Estimates, from a fitted model

ML-estimated electron affinity χ [electron volts]:
Cd$_{3}$Hg$_{3}$Te$_{2}$Br$_{8}$, 3.94
GeH5CI3N2, 3.87
Be$_{3}$KF$_{7}$, 0.63
CH$_{6}$NGeCl$_{3}$, 2.88
CsK1.99Li0.01Sb, 1.06
Ga$_{0.95}$Ho$_{0.05}$As (F$\bar{4}$3m, no. 216), 4.32
ZrInBrN$_{2}$, 3.71
Te0.63Se0.37, 4.65
OZn$_{2}$, 4.02
Ba$_{2}$As$_{1.6}$Bi$_{0.4}$Se$_{5}$, 3.39
Ba$_{5}$Ag$_{4}$Te$_{7}$, 2.66
NaPd$_{2}$F$_{5}$, 5.01
SbF5, 5.25
BaCdCO$_{4}$, 2.05
GeH5BaI3N2, 2.67
Zn0.44Sn1.56N2, 4.15
Sn$_{3}$H$_{17}$C$_{5}$I$_{9}$N$_{8}$, 3.62
Y$_{0.6365}$Al$_{0.0335}$S$_{2}$, 3.93
Li$_{7}$Mg$_{2}$Br$_{11}$, 1.60
Cs$_{0.96}$Cu$_{0.04}$Br, 0.72
Na$_{5}$InO$_{4}$, 1.76
Pb$_{0.25}$Sn$_{0.75}$S, 3.64
AuI$_{3}$ (gold triiodide), 4.72
NaZn$_{3}$Cl$_{7}$, 3.04